Machine-learning estimates for possibly hypothetical materials:

ML-r2SCAN predicts that C3PdSi2Y3 in P-4m2 has a r2SCAN plasma frequency of 3.33 eV.

ML-r2SCAN+rVV10 predicts that Si0.91H0.05B0.04 glass (density 2.262 g/cm³) (remark: a learned potential made the glass) has a formation energy per atom of 0.29 eV per atom.

ML-r2SCAN predicts that glassy Cu44Mo56 (remark: a learned potential made the glass) has a formation energy per atom of 0.32 eV per atom.

ML-r2SCAN gives a neutral Mn vacancy in Sr2Mn3 in Fdd2 (Mn-rich) a defect formation enthalpy ΔHf of 0.51 eV.